Properties predicted by machine learning for materials that may not exist (not simulated directly).

ML-r2SCAN gives a (0 0 1)-oriented surface of CsGaF4 [Pnma] an ionisation energy of 7.99 eV.
ML-r²SCAN+rVV10 predicts that 1T-PtTe2(0001)/fcc Ni(100), coincidence cell 3 (remark: this method failed a lab check) has a work of separation of 2.07 J/m².
an ML model of the study of a defect (r²SCAN, against HSE06's band edges) predicts that vanadium on the Ge site in GeO2 [P3221] (remark: further charges may be stable) has a defect formation energy for a midgap Fermi level, minimized over the allowed atomic chemical potentials of 0.01 eV.
ML-r2SCAN gives amorphous W46Se54 (remark: a learned potential made the glass) an εs of 15.0.
ML-r²SCAN+rVV10 predicts that amorphous Al0.61Ta0.39O1.89 (remark: a learned potential made the glass) has a ΔE_form of -3.12 eV per atom.
ML-r2SCAN predicts that amorphous B0.73Mg0.27O1.36 (remark: a learned potential made the glass) has an εs of 5.33.
ML-r²SCAN+rVV10 predicts that amorphous C0.63N0.3B0.07 (mass density 2.076 g cm⁻³) (remark: a learned potential made the glass) has an E of 189 GPa.
ML-r2SCAN predicts that a (3 3 1)-oriented surface of NiGa2 [Fm-3m] has a WF of 4.51 eV.
ML-r²SCAN+rVV10 predicts that C5H7N9 [Pc] has a ΔEf of 0.08 eV per atom.
ML-r²SCAN+rVV10 predicts that Zn2InTaN4 [I-42m] has a hole mass of 1.12 m_e.
ML-r2SCAN predicts that a (1 0 0)-oriented surface of K3Ca2Cl7 [Cmc21] has an ionisation energy of 6.81 eV.
ML-r²SCAN+rVV10 predicts that BiOI monolayer contacted by TaN(110) has an unrelaxed work of adhesion of 1.20 J/m².
ML-r2SCAN predicts that BaLaAlTiO6 [F-43m] has a modulus of elasticity in shear of 119 GPa.
ML-r2SCAN gives Th3NiB4S12 [Cm] a ΔEf of -1.25 eV per atom.
ML-r2SCAN gives LiVGe5 [Cmc21] an estimated band gap of 0.00 eV.
ML-r²SCAN+rVV10 gives a neutral O-site vacancy in C7H11ClN2OS [C2] (in the oxygen-rich limit) a defect formation enthalpy ΔHf of 2.77 eV.
ML-r2SCAN predicts that RbCrV2O7 [P2/c] has an ε∞ of 4.68.
ML-r²SCAN+rVV10 gives a Pb(001)/IrSi(010) stack (remark: this method failed a lab check) a work of separation of 1.76 J/m².
ML-r²SCAN+rVV10 gives Sc24Ru4C9S12O13 [Cmmm] an estimated band gap of 0.00 eV.
ML-r²SCAN with HSE06 band edges gives Sr on the S site in SrMnGe2S6 [C2/c] (remark: further charges may be stable) a (+/0) level relative to the valence band maximum of 1.48 eV.
ML-r2SCAN gives WMo2Zn [P4/mmm] an estimated band gap of 0.00 eV.
ML-DD-RSH-CAM gives Br on Se's site in Ag2CdGeTeSe3 [Cm] (remark: further charges may be stable) a (+/0) level relative to the valence band maximum of 0.88 eV.
ML-r2SCAN gives MgSc4Zn2Rh2Au [R-3m] a modulus of elasticity in shear of 35.1 GPa.
ML-r²SCAN with HSE06 band edges predicts that La on Co's site in SrLa2CoO6 [P21/c] (in the growth that favours it most) (remark: further charges may be stable) has a formation energy (EF = Eg/2) of 2.80 eV.